Formula & Space group & Functional & Formation energy [eV per atom] \\
\hline
Rh6Ga5Al & Cmmm & ML-r²SCAN & -0.79 \\
TaZrO₅ & #9 & ML-r²SCAN+U+rVV10 & -3.09 \\
Y₅Ir₁₃ & #187 & ML-r²SCAN & -0.69 \\
Ca₅Ge₃Sb₂As₅ & #38 & ML-r²SCAN+rVV10 & -0.80 \\
PrBSe₂S & #9 & ML-r²SCAN+rVV10 & -1.26 \\
SrGe₂BMoRu & #70 & ML-r²SCAN & -0.39 \\
MgCd2CO4 & Imma & ML-r²SCAN & -1.57 \\
CeAg₂Si₂ & #139 & ML-r²SCAN & -0.46 \\
IrCoNiAuH₄ & #8 & ML-r²SCAN & 0.10 \\
TaPtAl₂ & #139 & ML-r²SCAN & -0.61 \\
IrNi3Pd3 & P63/m & ML-r²SCAN & 0.08 \\
NaScGa₂B₂H₁₆ & #65 & ML-r²SCAN & -0.17 \\
In₂Cu₂Sn₃Sb₄As₂ & #8 & ML-r²SCAN+rVV10 & -0.04 \\
Na₆FeH₈ & #225 & ML-r²SCAN & -0.21 \\
Ba₂CrTaS₆ & #25 & ML-r²SCAN & -1.67 \\
Cd4Hg4PoSe6S & P-1 & ML-r²SCAN+rVV10 & -0.38 \\